Surrogate-model predictions (not calculations)

Crystal	Symmetry	Theory	Result
BaCaPF	P4/nmm	ML-r²SCAN+rVV10	hole mass (in the ab plane) 1.79 m_e
ThAgPtInAl	P4/nmm	ML-DFT (r2SCAN)	net magnetic moment 0.000 μB per atom
RbGe3NbO9	P-6c2	ML-r²SCAN shifted to the HSE06 gap	onset of direct absorption at 10 per μm 5.61 eV
La-Ga-Sn compound La8Ga2Sn	Cmcm	ML-DFT (r2SCAN)	longitudinal sound speed 2.99 km/s
Ge16H10S5	Pc	ML-r²SCAN+rVV10	hole density of states mass 1.80 m_e
Sr2PtAgP2 (strontium platinum silver phosphide)	C2/m	ML-DFT (r2SCAN)	absorption of a small sphere in water (400 to 700 nm) 14.2 μm²/μm³
AcCl2F	R3	ML-r²SCAN shifted to the HSE06 gap+SOC	refractive index at 589 nm (across c) 1.77
Ho-Pt-Rh compound Ho10Pt3Rh3	P4/ncc	ML-DFT (r2SCAN)	cohesive energy with spin-orbit coupling 5.46 eV/atom